ML-HSE06 predicts that CsZnB3O6 (P-1) has an ion-clamped dielectric constant of 2.48. ML-r²SCAN+U and PBEsol+U gives FeNi2O12P3Sr (Imma, orthorhombic) an ion-clamped dielectric constant of 3.67. ML-HSE06 predicts that F8Pd3Zn (Cmmm, orthorhombic) has an ion-clamped dielectric constant of 2.98. ML-HSE06 predicts that O8P2PbSi (C2/c, monoclinic) has an ion-clamped dielectric constant of 3.06. ML-r²SCAN predicts that KPrSnTe3 (P3m1, trigonal) has an ion-clamped dielectric constant of 9.3. ML-r²SCAN and r²SCAN+rVV10 predicts that CsLiHgTe4S5 (Pc) has an ion-clamped dielectric constant of 7.25. ML-HSE06 predicts that TlCu7Ge8O8N8 (Cm) has an ion-clamped dielectric constant of 4.36. ML-HSE06 predicts that Al3CrO6 (Pc, monoclinic) has an ion-clamped dielectric constant of 3.56. ML-HSE06 gives Ga10O19Si2 (Cmc2_1, orthorhombic) an ion-clamped dielectric constant of 3.06. ML-HSE06 predicts that BrCa2GaO3 (P4/nmm, tetragonal) has an ion-clamped dielectric constant of 3.46. ML-r²SCAN predicts that GeO5W (P4/n, tetragonal) has an ion-clamped dielectric constant of 4.05. ML-r²SCAN and r²SCAN+rVV10 predicts that CdGa2P4 (P1, triclinic) has an ion-clamped dielectric constant of 10.8. ML-HSE06 gives C8H12N2O6 (P2_1, monoclinic) an ion-clamped dielectric constant of 2.56. ML-r²SCAN gives Ca4MgSi2N6 (Fddd) an ion-clamped dielectric constant of 4.71. ML-r²SCAN+rVV10 and HSE06 gives Ca3Cl2O4Zn2 (I4/mmm, tetragonal) an ion-clamped dielectric constant of 3.41. ML-r²SCAN predicts that Pu2Se6Tl3Y (C2/m, monoclinic) has an optical dielectric constant calculated with r2SCAN of 7.86. ML-r²SCAN gives K3LuV2O8 (P-3m1) an ion-clamped dielectric constant of 3.18. ML-r²SCAN predicts that C20H13N3S (P-1, triclinic) has an optical dielectric constant calculated with r2SCAN of 3.47. ML-r²SCAN predicts that indium titanate (In2TiO5) (P4/nnc, tetragonal) has an ion-clamped dielectric constant of 4.47. ML-r²SCAN gives ScGa35N36 (P3m1) an ion-clamped dielectric constant of 5.52. ML-r²SCAN gives Ag2ZrS3 (C2/m) an optical dielectric constant calculated with r2SCAN of 8.5. ML-HSE06 predicts that F4FeMg (Cmmm, orthorhombic) has an ion-clamped dielectric constant of 2.12. ML-r²SCAN gives phosphorus(III) oxide (P4O6) (I-43m, cubic) an ion-clamped dielectric constant of 2.60. ML-r²SCAN predicts that K2NaBiPdF12 (P1) has an ion-clamped dielectric constant of 2.35.